These calculated values have been blurred a little, so none is exact.

Estimated E_seg,min for Tc in Al at 450 K (approximate r²SCAN): about -0.38 eV.
Using approximate r²SCAN, we find that the E_seg,min for I in Ru at 450 K is -2.02 eV.
The approximate r²SCAN functional places the E_seg,min for P solute in Ta at 450 K at -2.9 eV.
Density functional theory with approximate r²SCAN puts the E_seg,min for lead in hexagonal close-packed cobalt at 850 K at -0.69 eV.
Method: approximate r²SCAN; property: E_seg,min; structure: Cd solute in Ir at 550 K; value: -1.1 eV.
Note on Pd solute in Ta at 600 K: E_seg,min with approximate r²SCAN is about 0.1 eV.
The approximate r²SCAN number for the E_seg,min of Bi solute in W at 600 K is about -2.7 eV.
Our approximate r²SCAN estimate of the E_seg,min for Se in Mo at 750 K is about -2.2 eV.
System: Ba in Mo at 650 K; functional: approximate r²SCAN; E_seg,min: about -2.89 eV.
The entry for Tc in hcp Co at 400 K records the approximate r²SCAN E_seg,min as -0.2 eV.
In this work, the E_seg,min for Bi solute in Co at 850 K at the approximate r²SCAN level is -1.7 eV.
Approximate r²SCAN predicts the E_seg,min for Al solute in Mo at 650 K to be -0.64 eV.
Within approximate r²SCAN, the E_seg,min for Sn solute in Ag at 500 K comes to about -0.18 eV.
In the case of Re solute in Pt at 500 K, the E_seg,min from approximate r²SCAN is -0.24 eV.
At the approximate r²SCAN level, the E_seg,min for Mg solute in Cu at 400 K is about -0.41 eV.
